K3Mg2H7 (I4/mmm, tetragonal)
functional: ML-r²SCAN
electronic permittivity by r2SCAN: 3.06